Estimates, from a fitted model

# ML-estimated highest phonon frequency ω_max [cm⁻¹]; ML-estimated bulk modulus [GPa]; ML-estimated formation enthalpy [eV atom⁻¹]; ML-estimated indentation hardness [gigapascals]
NaSr$_2$ClO$_6$: 904 72 -1.8 2.79
Sr$_7$H$_{12}$Cl$_2$: 1184 39.3 -1.0 2.02
Sr$_2$Fe$_{0.1}$Ni$_{0.9}$TeO$_6$: 756 143 -2.3 7.4
BaCa$_6$Fe$_5$Te$_3$S$_{21}$: 417 41.8 -1.1 2.60
NAs: 721 49.9 0.16 4.31
Ba$_2$AgIO$_6$ (Fm$\bar{3}$m): 693 96 -1.7 4.76
TaCo$_2$Te$_3$: 261 41.6 -0.33 2.69
In12Ru4Ce: 240 90 -0.26 3.92